Rough figures, taken from calculations and perturbed at random

Crystal & Space group & System & Theory & Remark & Result \\
\hline
cubic diamond (carbon) & - & Sn$_{C}$–B$_{C}$ center & approximate DFT-HSE06 & - & binding energy of the complex (neutral defects, positive if bound) 1.77 eV \\
monoclinic hafnium oxide & P2$_{1}$/c, monoclinic & Zr$_{Hf}$–Sn$_{Hf}$ center & approximate DFT-HSE06 & - & binding energy of the complex (Fermi level at the host's own trapped hole's level, positive if bound) -0.61 eV \\
4H-silicon carbide & - & Be$_{Si}$–Be$_{Si}$ center & approximate DFT-HSE06 & Be_Si–Be_Si(0) may not be converged; Be_Si–Be_Si can rearrange into a lower defect & (1-/0) charge transition level above the VBM 0.29 eV \\
α-quartz silica & - & Cu$_{i}$–C$_{Si}$ center & approximate DFT-HSE06 & C_Si–Cu_i(-2) can rearrange into a lower defect; the host may rearrange around C_Si–Cu_i(-2); some electrons of C_Si–Cu_i(-2) may be the host's own; C_Si–Cu_i(-3) can rearrange into a lower defect; the host may rearrange around C_Si–Cu_i(-3); some electrons of C_Si–Cu_i(-3) may be the host's own; C_Si–Cu_i(-3) may not be converged; C_Si–Cu_i can rearrange into a lower defect & (3-/2-) charge transition level below the CBM 0.38 eV \\
zinc oxide (ZnO) & - & Va$_{O}$–Va$_{O}$ center & approximate DFT-HSE06 & - & binding energy of the complex (Va$_{O}$ (q = 0) + Va$_{O}$ (q = 0) ⇌ (Va$_{O}$-Va$_{O}$) (q = 0), positive if bound) 0.07 eV \\
zinc-blende boron nitride & - & hafnium hopping between interstitial positions, +2 charge state & approximate DFT-r2SCAN & - & three-dimensional migration energy 3.73 eV \\
2H-MoS2 & P63/mmc & Cl on S's site next to Nb on Mo's site & approximate DFT-HSE06 & - & binding energy of the complex (Cl$_{S}$ (q = 0) + Nb$_{Mo}$ (q = -1) ⇌ (Cl$_{S}$-Nb$_{Mo}$) (q = -1), positive if bound) 0.02 eV \\
m-zirconia & - & F$_{i}$–Nb$_{Zr}$ center & approximate DFT-HSE06 & Nb_Zr–F_i can rearrange into a lower defect; F_i can rearrange into a lower defect & binding energy of the complex (Nb$_{Zr}$ (q = -1) + F$_{i}$ (q = -1) ⇌ (Nb$_{Zr}$-F$_{i}$) (q = -2), positive if bound) -0.1 eV \\
gallium nitride (GaN) & - & C$_{Ga}$–Al$_{Ga}$ center & approximate DFT-HSE06 & at or just beyond a band edge in HSE06 & (0/1+) charge transition level above the VBM 3.55 eV \\
IGZO (InGaZnO$_{4}$) & P2/m, monoclinic & Sn$_{Ga}$–Mg$_{Zn}$ center, ordered alloy structure & approximate DFT-HSE06 & - & binding energy of the complex (neutral defects, positive if bound) 0.6 eV \\
2H-tungsten diselenide & - & P$_{Se}$–Nb$_{W}$ center & approximate DFT-HSE06 & - & binding energy of the complex (Nb$_{W}$ (q = -1) + P$_{Se}$ (q = 0) + h⁺ ⇌ (Nb$_{W}$-P$_{Se}$) (q = 0), positive if bound) 0.34 eV \\
rutile (titanium dioxide) & - & Ga$_{Ti}$–Al$_{Ti}$ center & approximate DFT-HSE06 & sensitive to the host's soft mode & binding energy of the complex (Al$_{Ti}$ (q = +1) + Ga$_{Ti}$ (q = -1) ⇌ (Al$_{Ti}$-Ga$_{Ti}$) (q = 0), positive if bound) 0.59 eV \\
β-Si3N4 & P63/m & P on Si's site next to Si on N's site & approximate DFT-HSE06 & P_Si–Si_N(-2) can rearrange into a lower defect; some electrons of P_Si–Si_N(-3) may be the host's own; P_Si–Si_N can rearrange into a lower defect & (3-/2-) charge transition level below the CBM 0.65 eV \\
aluminum nitride (AlN) & - & Va$_{Al}$–Mg$_{Al}$ center & approximate DFT-HSE06 & Mg_Al–v_Al can rearrange into a lower defect; v_Al can rearrange into a lower defect & binding energy of the complex (neutral defects, positive if bound) 0.95 eV \\
magnesium oxide (MgO) & - & Li$_{Mg}$–B$_{Mg}$ center & approximate DFT-HSE06 & - & binding energy of the complex (neutral defects, positive if bound) 6.67 eV \\
c-indium oxide & - & Ga$_{In}$–Ga$_{In}$ center & approximate DFT-HSE06 & - & binding energy of the complex (neutral defects, positive if bound) 0.11 eV \\
theta-alumina & - & Si$_{Al}$–N$_{O}$ center & approximate DFT-HSE06 & - & binding energy of the complex (p-type limit, E$_{F}$ = E$_{v}$, positive if bound) -1.56 eV \\
sinoite (disilicon dinitride oxide) & - & N$_{O}$–Al$_{Si}$ center & approximate DFT-HSE06 & - & binding energy of the complex (neutral defects, positive if bound) 0.23 eV \\
indium phosphide (InP) & - & Zn$_{In}$–Cd$_{In}$ center & approximate DFT-HSE06 & the host may rearrange around Cd_In–Zn_In(0) & binding energy of the complex (neutral defects, positive if bound) -0.16 eV \\
germanium (Ge) & - & zirconium hopping between interstitial positions, +2 charge state, unpaired electrons: 2 & approximate DFT-r2SCAN & - & three-dimensional migration energy 1.4 eV \\
gallium arsenide (GaAs) & - & N$_{As}$–Mg$_{Ga}$ center & approximate DFT-HSE06 & - & binding energy of the complex (neutral defects, positive if bound) 1.22 eV \\
zinc telluride (ZnTe) & - & Cl$_{Te}$–Cl$_{Te}$ center & approximate DFT-HSE06 & - & binding energy of the complex (Cl$_{Te}$ (q = +1) + Cl$_{Te}$ (q = +1) ⇌ (Cl$_{Te}$-Cl$_{Te}$) (q = +2), positive if bound) -0.57 eV \\
diamond cubic Si & Fd-3m & C on Si's site next to interstitial N & approximate DFT-HSE06 & - & binding energy of the complex (n-type limit, E$_{F}$ = E$_{c}$, positive if bound) 0.73 eV \\
monoclinic gallium oxide & - & Va$_{Ga}$–Ge$_{Ga}$ center & approximate DFT-HSE06 & the host may rearrange around Ge_Ga–v_Ga(+1) & (0/1+) charge transition level above the VBM 0.34 eV \\